Values estimated by a neural network for materials that may not exist.

At the ML-r2SCAN meta-GGA level, ZrZn2 in contact with InAlAs2(110) shows an interface energy of 0.4 J/m².
At the ML-r2SCAN meta-GGA level, CuAl2 in contact with AlP(110) shows an interface energy of 1.1 J/m².
According to ML-r2SCAN meta-GGA, Mg5Ga2 in contact with AlN(0001) has an interface energy of 1.5 J/m².
According to ML-r2SCAN meta-GGA, Cr3Ge in contact with diamond(110) has an interface energy of 4.1 J/m².
According to ML-r2SCAN meta-GGA, Ru2Si in contact with CdTe(001) has an interface energy of 1.3 J/m².
At the ML-r2SCAN meta-GGA level, RuAl in contact with 3C-SiC(100) shows an interface energy of 1.8 J/m².
At the ML-r2SCAN meta-GGA level, TiGa3 in contact with ZnO(000-1) shows an interface energy of -1.2 J/m².
At the ML-r2SCAN meta-GGA level, WIr3 on 6H-SiC(0001) shows an interface energy of 1.0 J/m².